ML-r²SCAN gives silicon yttrium boron oxide glass (Si0.5Y0.26B0.24O1.75) (remark: a learned potential made the glass) a static dielectric constant of 7.15.

ML-r2SCAN+rVV10 gives K3O(0001) (R-3c) a surface energy σ of 0.14 J m⁻².

ML-r2SCAN with HSE06 band edges gives interstitial V in Mg4TiV2O11 (C2/m) (remark: further charges may be stable) a (−1/0) charge transition level above the VBM of 3.85 eV.

an ML model of the study of adsorption in HSE06+D4 (starting from r2SCAN's structures) predicts that LaFeAlGe2(10-13) (P3m1) has a HSE06-D4 Ead of F of -1.99 eV.

ML-HSE06 predicts that MoY2Mn3O12 (C2/c) has a predicted electronic band gap of 2.73 eV.

ML-r2SCAN+rVV10 gives K5Bi4SbSe2S8 (R-3m) a mh* of 1.24 mₑ.

ML-r2SCAN+rVV10 gives Os(0001) on Pd2Si(0001) (Fe2P structure) (remark: this method failed a lab check) an interfacial work of separation of 3.67 J m⁻².

ML-r2SCAN+rVV10 gives a Fd-3m ZnRh2O4(110)/P2_1/m Zn3Mo2O9(10-2) junction (remark: this method failed a lab check) an interfacial work of separation of 1.51 J m⁻².